Learned estimates of DFT results

## Rb3Ni13 [Amm2, orthorhombic], (111) slab
ML-RPBE results
*NH adsorption energy ΔE from RPBE: -0.03 eV

## CrZnTi4B3C3 [Cm, monoclinic], (312) slab
an ML model of the study of adsorption in HSE06 (starting from r²SCAN's structures) results
ΔE_H* (HSE06): -1.01 eV